Neural-network predictions for known or invented materials.

[ML-r2SCAN+rVV10 with HSE06 band edges] cubic Ag2MoO4 (110)/cubic GaAs (110) heterointerface: conduction offset (film less substrate) = 0.57 eV
[ML-r2SCAN+U] Co2Ti3V(PO4)6 in P1: elastic constant (C44) = 59.3 GPa
[ML-r2SCAN+rVV10] SrCaHgP2 in Cmc21: hole density of states mass = 0.51 m_e
[ML-r2SCAN+rVV10] GeOS in P21/c: vibrational free energy (100 K) = 56.7 meV/atom
[ML-DFT (r2SCAN)] RbC8 in Fddd: cohesive energy = 6.87 eV/atom
[ML-DFT (r2SCAN)] Ba2Na28Ge9Se33 in P21: hole polaron binding = 93 meV
[ML-DFT (r2SCAN)] PaNb7Cr8Rh8 in P-6: size of the spin polarisation at Fermi level = 0.9 %
[ML-DFT (r2SCAN)] Rb3CdF5 in I4/mcm: hole mass (in the ab plane) = 5.8 m_e
[ML-DFT (r2SCAN)] Cs2CrO4 in P-3m1: largest spin moment within a sphere = 1.04 μB
[ML-hybrid DFT (HSE06)] La7GdO12 in Cm: predicted least direct gap = 5.21 eV
[ML-DFT (r2SCAN)] Ba(VO3)Cl in Pnma: mean phonon frequency = 319 cm-1
[ML-DFT (r2SCAN)] YRuRh in Imma: lowest plasmon = 9.9 eV